Machine-learning estimates, not calculations

InGaZnO4 in P2/m, Li on Zn's site next to Y on Zn's site, an ordered alloy | ML-hybrid DFT (HSE06) | pair binding energy (positive if bound) for Li_Zn^{-} + Y_Zn^{+} -> (Li_Zn–Y_Zn)^{0} 0.52 eV
diamond cubic Si in Fd-3m, vacancy of Si next to interstitial Cr | ML-predicted hybrid DFT (HSE06) | pair binding energy (positive if bound) for neutral pair from neutral constituents 2.87 eV
Al1 N1, (Va_Al–P_Al) defect complex | surrogate hybrid DFT (HSE06) | pair binding energy (positive if bound) for P_Al^{2+} + Va_Al^{2-} -> (P_Al–Va_Al)^{0} 2.72 eV
O1 Zn1, (Ge_Zn–Ag_Zn) defect complex | surrogate hybrid DFT (HSE06) | pair binding energy (positive if bound) for Ag_Zn^{-} + Ge_Zn^{2+} -> (Ag_Zn–Ge_Zn)^{+} 1.13 eV
baddeleyite-type HfO2, (P_Hf–La_Hf) defect complex | ML-predicted hybrid DFT (HSE06) | pair binding energy (positive if bound) for La_Hf^{-} + P_Hf^{+} -> (La_Hf–P_Hf)^{0} 0.92 eV
m-ZrO2, (C_Zr–C_Zr) defect complex | surrogate hybrid DFT (HSE06) | pair binding energy (positive if bound) for neutral pair from neutral constituents 1.35 eV
diamond-cubic Ge in Fd-3m, C on Ge's site next to interstitial Be | ML-estimated hybrid DFT (HSE06) | pair binding energy (positive if bound) for C_Ge^{0} + Be_i^{0} -> (C_Ge–Be_i)^{0} 0.95 eV
3C-SiC in F-43m, B on C's site next to Zn on Si's site | surrogate hybrid DFT (HSE06) | pair binding energy (positive if bound) for p-type limit, EF = Ev 1.64 eV
monoclinic Ga2O3, (P_Ga–B_Ga) defect complex | estimated hybrid DFT (HSE06) | pair binding energy (positive if bound) for B_Ga^{0} + P_Ga^{0} -> (B_Ga–P_Ga)^{0} 0.46 eV
Ga1 P1, (H_i–Sc_Ga) defect complex | ML-predicted hybrid DFT (HSE06) | pair binding energy (positive if bound) for Sc_Ga^{0} + H_i^{-} -> (Sc_Ga–H_i)^{-} 0.4 eV
alpha-Al2O3 in #167, (Ge_Al–Fe_Al) defect complex | ML-hybrid DFT (HSE06) | pair binding energy (positive if bound) for Fe_Al^{-} + Ge_Al^{-} -> (Fe_Al–Ge_Al)^{2-} -0.19 eV
2H-WSe2 in #194, (F_i–La_W) defect complex | ML-estimated hybrid DFT (HSE06) | pair binding energy (positive if bound) for La_W^{0} + F_i^{-} -> (La_W–F_i)^{-} 0.68 eV